Estimates, from a fitted model

For each compound: ML-estimated Debye characteristic temperature [K]; ML-estimated coefficient of thermal conductivity [W/(m K)]; ML-estimated melting temperature T_m [K]
Ru4Zn3LaO12, 470 3.04 1564
YAs2Ru2, 320 14.3 1843
ZrB2Ir2, 290 12.9 2175
SrAu2As2, 190 12.4 1193
PdGaV (Pnma, #62), 330 5.9 1407
LaS3, 280 2.18 1436
CeTiO3, 470 3.17 2450
Pd2FeS2, 270 2.16 1175
CuMoAs2, 340 8.2 1338
P2W0.85Ir0.15, 520 9.3 1895
Ti2Sr2Sb2O, 240 1.72 1740
Tl4V, 110 8.5 710
Cr6CIr6, 400 9.3 1908
Ru2DyP2, 370 20.8 2126
Gd2TiO5, 420 3.27 2386
KNb7, 240 17.3 1864
V6YS6, 430 2.90 1859
CuInTm (P-62m, #189), 260 25.7 1334
Yb0.75Lu0.25TaO4, 410 3.25 2298
Pt2BaTe9 (P6/mmm, #191), 170 1.14 1159
YbCd2Co2, 220 20.1 1086
Nd0.9Lu0.1Hg, 170 11.2 1402
BaTe2S2O, 180 0.87 899
IrLuSr2O6, 390 2.70 2166